| Formula | Space group | System | Functional | Remark | Result |
|---|---|---|---|---|---|
| RuAl2(111)/ZnO(11-20) | - | - | ML-r2SCAN+rVV10 with HSE06 band edges | - | valence band offset (RuAl2 relative to ZnO) 2.86 eV |
| Pnma LaGaO3(110) on Pnma Sr2Ge(001) | - | - | ML-r2SCAN+rVV10 with HSE06 band edges | - | valence band offset (LaGaO3 relative to Sr2Ge) -4.04 eV |
| amorphous Al0.5B0.5O0.6N0.6/InP interface | - | - | ML-r2SCAN with hybrid band edges | a learned potential made the glass; this method failed a lab check | ΔEc (Al0.5B0.5O0.6N0.6 minus InP) 3.29 eV |
| monoclinic Sn2Cd2Sb3P(11-1) surface | C2, No. 5 | - | ML-r2SCAN | - | surface formation energy 0.46 J/m² |
| CuSbS2(001)/GaAs(100), lattice match 2 | - | - | ML-r2SCAN+rVV10 with HSE06 band edges | - | valence band offset (CuSbS2 relative to GaAs) -0.87 eV |
| monolayer HfSe2 on NbS2 | - | - | ML-r2SCAN+rVV10 with HSE06 band edges | this method failed a lab check | Schottky barrier Φn 1.19 eV |
| δ-NbN(100)/rhombohedral LaAlO3(0001) stack | - | - | ML-r2SCAN+rVV10 with HSE06 band edges | this method failed a lab check | Schottky barrier Φn 0.70 eV |
| Cs2AgPdO4 | Amm2 | (100) surface, from the bulk band edges | ML-HSE06 | - | ionisation energy 4.16 eV |
| orthorhombic Sr2Si | Pnma, No. 62 | lanthanum atom occupying a strontium lattice site | ML-HSE06 | further charges may be stable | (1+/0) donor level above the valence band 0.80 eV |
| monoclinic C15H17NO3 | P2_1, No. 4 | - | ML-HSE06 | - | estimated energy gap 4.46 eV |
| Fd-3m La2Hf2O7(110) on Fm-3m HfO2(110) | - | - | ML-r2SCAN+rVV10 with HSE06 band edges | - | valence band offset (La2Hf2O7 relative to HfO2) -0.56 eV |
| orthorhombic Zr4Mg2Sc | Cmmm, No. 65 | - | ML-r2SCAN | - | compression modulus 65 GPa |
| MgCo4O5 | C2/m | (31-2) surface | an ML model of the study of adsorption in HSE06 (starting from r2SCAN's structures) | - | energy of adsorption of CO from the Heyd–Scuseria–Ernzerhof (HSE06) functional -0.58 eV |
| chloraluminite (AlCl3·6H2O) | - | - | ML-r2SCAN+rVV10 | - | conduction-band effective mass 0.46 mₑ |
| monoclinic Pt2Y8Si | C2/m, No. 12 | - | ML-HSE06 | - | estimated energy gap 0.00 eV |
| amorphous As64Ge4Se32 | - | - | ML-r2SCAN+D3 | a learned potential made the glass | estimated band gap excluding tail states 1.45 eV |
| P42/nmc ZrO2(100) on Pnma LaAsTe(100) | - | - | ML-r2SCAN+rVV10 | this method failed a lab check | work of separation per unit area 1.22 J/m² |
| cubic In12NiSc4(100) surface | Im-3m, No. 229 | - | an ML model of the study of adsorption in HSE06+D4 (starting from r2SCAN+rVV10's structures) | - | adsorption energy of hydrogen from HSE06 with the D4 dispersion correction -0.49 eV |
| orthorhombic SnAl2AuCa | Pmn2_1, No. 31 | - | ML-r2SCAN | - | modulus of rigidity (G) 36.0 GPa |
| monoclinic CaZnP2H32C14O13 | C2/c, No. 15 | - | ML-r2SCAN+rVV10 | - | formation enthalpy -0.73 eV atom⁻¹ |
| tetragonal P4YZn5 | P4/mmm, No. 123 | - | ML-r2SCAN | - | plasma frequency 2.78 eV |
| triclinic C6H8Li2O4 | P-1, No. 2 | - | ML-r2SCAN | - | εs 3.68 |
| Eu3Lu2SbH6O13 | R-3 | (01-15) surface | an ML model of the study of adsorption in HSE06+D4 (starting from r2SCAN's structures) | - | E_ads of OH (HSE06+D4) 0.56 eV |
| amorphous Mg22.5Si14.6Al4.6O58.4 | - | - | ML-r2SCAN | a learned potential made the glass | formation energy per atom -2.95 eV atom⁻¹ |
| amorphous SiO2/HfO2 stack with an oxide layer whose cations are 75% barium and 25% titanium | - | - | ML-r2SCAN | a learned potential made the glass; this method failed a lab check; the HfO2 is largely crystalline | ΔVth -1.120 V |
| MoGe | P213 | (100) surface | ML-RPBE | - | Ead of N using RPBE -0.35 eV |
| monoclinic Ge2ORuF6 | C2, No. 5 | - | ML-r2SCAN+U | - | formation enthalpy -2.01 eV atom⁻¹ |
| MoY2 | Cmcm | (011) surface | ML-RPBE | - | Ead of H using RPBE -0.89 eV |
| orthorhombic InO | Pbca, No. 61 | - | ML-HSE06 | - | estimated energy gap 1.86 eV |
| orthorhombic Ba2SeO5(001) surface | Pnma, No. 62 | - | ML-r2SCAN+rVV10 | - | ionisation energy 4.29 eV |
| amorphous ZrO2 with a largely disordered Ti3Ir metal gate | - | - | ML-r2SCAN | a learned potential made the glass; this method failed a lab check | effective workfunction Φ_eff 3.67 eV |
| solid solution of manganese in titanium at a temperature of 550 K | - | - | ML-r2SCAN | - | Gibbs free energy of grain boundary segregation -0.17 eV |